According to ML-PBEsol+U, NaSrScF<sub>6</sub> (#163) (remark: without LO-TO splitting) has a highest zone-center phonon frequency of 521 cm-1.